Estimated by a model fitted to DFT

formula & theory & remark & work of separation [J m-2] \\
\hline
Tc(0001) (P6_3/mmc)/Zr2Se(010) (Pnnm) junction & ML-r2SCAN+rVV10 & - & 3.61 \\
F-43m VFeSb(110) on F-43m SiGe(110) & ML-r2SCAN+rVV10 & - & 3.37 \\
Ag2F(01-11) (P-3m1)/Mo2N(001) (I4_1/amd) junction & ML-r2SCAN+rVV10 & - & 2.37 \\
PtTe2(0001) (P-3m1)/SrSn2As2(0001) (R-3m) junction & ML-r2SCAN+rVV10 & - & 0.62 \\
CoPt(001) (P4/mmm)/CuAu(101) (P4/mmm) junction & ML-r2SCAN+rVV10 & - & 3.28 \\
Lu2WO6(001) (P2/c)/ZnTe(110) (F-43m) junction & ML-r2SCAN+rVV10 & - & 0.64 \\
Fm-3m ZrO2(110) on Pna21 CdP2(110) & ML-r2SCAN+rVV10 & - & 1.02 \\
I4/mmm In(101) on Pnma CoB(210) & ML-r2SCAN+rVV10 & - & 2.03 \\
CuPd(110)/MgAl2O4(001) stack & ML-r2SCAN+rVV10 & this method failed a lab check: a work of adhesion's change between two substrates & 0.93 \\
CaAl4O7(110) (C2/c)/InVO4(011) (Cmcm) junction & ML-r2SCAN+rVV10 & - & 1.5 \\
Co2FeAl(100) (Fm-3m)/Hf3Al3C5(0001) (P6_3/mmc) junction & ML-r2SCAN+rVV10 & - & 3.95 \\
Ru5Si3(100) (Pbam)/Ti(0001) (P6_3/mmc) junction & ML-r2SCAN+rVV10 & - & 5.61 \\
Ga(010)/WO2(100) stack & ML-r2SCAN+rVV10 & this method has passed no lab check, and failed one on pairs that react & 1.48 \\
PtGe2(110) (Pnnm)/Y3Ge5(001) (Fdd2) junction & ML-r2SCAN+rVV10 & - & 1.74 \\
V2AlC(0001) (P6_3/mmc)/Lu2WO6(100) (P2/c) junction & ML-r2SCAN+rVV10 & this method failed a lab check: work of separation & 2.06 \\
NiSi2(110) (Fm-3m)/La2TiO5(001) (Pnma) junction & ML-r2SCAN+rVV10 & this method failed a lab check: work of separation & 1.59 \\
ScNi2(110) (Fd-3m)/CuAu(110) (P4/mmm) junction & ML-r2SCAN+rVV10 & - & 3.54 \\
LaS(100) (Fm-3m)/NbRh3(100) (Pm-3m) junction & ML-r2SCAN+rVV10 & - & 2.7 \\
Nb5Te4(100) (I4/m)/SrBi2O4(100) (C2/m) junction & ML-r2SCAN+rVV10 & this method failed a lab check: work of separation & 0.2 \\
ErSb(100) (Fm-3m)/BaSnO3(100) (Pm-3m) junction & ML-r2SCAN+rVV10 & this method failed a lab check: work of separation & 2.24 \\
LaMg(110) (Pm-3m)/ScPtSb(110) (F-43m) junction & ML-r2SCAN+rVV10 & this method failed a lab check: work of separation & 2.06 \\
Co2MnSi(111) (Fm-3m)/Hf2Ge(112) (I4/mcm) junction & ML-r2SCAN+rVV10 & - & 4.11 \\
NbAs2(20-1) (C2/m)/Ag(110) (Fm-3m) junction & ML-r2SCAN+rVV10 & - & 1.77 \\
Pm-3n V3Si(111) on Pmc21 InGaN2(110) [wurtzite (10-10)] & ML-r2SCAN+rVV10 & this method failed a lab check: work of separation & 3.49 \\